Estimated by a model fitted to DFT

## diamond (C), B on C's site next to In on C's site
surrogate HSE06 results
binding energy (positive if they attract) (between neutral defects): 2.79 eV

## rhombohedral LaAlO3, one Sc atom in place of a host Al atom and substitutional Mo on the Al site side by side
surrogate HSE06 results
remark: shallow levels aren't counted
ε(0/-1) − E_V: 4.96 eV